Machine-learning estimates, not calculations

Within estimated HSE06, one La atom in place of a host Ga atom paired with a vacancy left by a missing As atom at nearest-neighbour distance in zinc-blende GaAs (F-43m) (remark: shallow levels aren't counted) is found to have a +1/-1 thermodynamic level (from VBM) of 0.77 eV.
A complex of Ca at a Zr site and Zn at a Zr site in monoclinic ZrO2 was studied in ML-estimated HSE06 (remark: shallow levels aren't counted), where its ε(0/-1) above the valence band maximum equals 1.12 eV.
Within surrogate HSE06, Sr occupying one Al site in the first coordination shell of As occupying one O site in rhombohedral LaAlO3 (remark: shallow levels aren't counted) is found to have a -1/-2 level relative to the VBM of 2.9 eV.
A nearest-neighbor pair of a V_Hf vacancy and a Lu atom occupying a Hf site in m-HfO2 was studied in estimated HSE06, where its binding energy for all-neutral constituents equals 0.87 eV.
Within surrogate HSE06, an Y atom occupying a B site beside Na replacing a B atom in cubic BAs (F-43m) is found to have a binding energy (positive if they attract) (Na_B(0) + Y_B(0) + h⁺ → Na_B–Y_B(+1)) of 0.84 eV.
The Be_Al-Cu_i pair in α-Al2O3 was studied in estimated HSE06, where its binding energy (positive if they attract) (between neutral defects) equals 7.64 eV.
The Co_i-Li_i pair in silicon was studied in estimated HSE06, where its binding energy (positive if they attract) (between neutral defects) equals 0.27 eV.
A F atom at an interstitial site beside a N atom occupying a P site in cubic GaP was studied in surrogate HSE06, where its binding energy (Fermi level at the valence band's top) equals 0.59 eV.
B on interstitial sites in charge state +1 in quartz-type GeO2 was studied in surrogate r2SCAN, where its migration energy equals 1.51 eV.
Within ML-predicted HSE06, In on Ca's site next to Sn on Ca's site in fluorite CaF2 is found to have a reaction energy gain for In_Ca(-1) + Sn_Ca(0) → In_Ca–Sn_Ca(-1) of 0.58 eV.
Within ML-estimated HSE06, the Zn_In-N_i pair in zinc-blende InP is found to have a binding energy (attraction positive) for Zn_In(-1) + N_i(0) → Zn_In–N_i(-1) of 0.3 eV.
An O_i interstitial beside La replacing a Si atom in β-Si3N4 was studied in ML-estimated HSE06, where its binding energy (positive if they attract) (La_Si(0) + O_i(0) → La_Si–O_i(0)) equals 1.34 eV.